Neural-network predictions for real and hypothetical materials (not calculations):

orthorhombic CaHgC4 in Fmmm, orthorhombic, (110) surface plane
functional: ML-r²SCAN+rVV10
surface energy γ: 0.66 J/m²

BiNO3 in Cc, (010) surface
functional: ML-r²SCAN
surface energy γ: 0.29 J/m²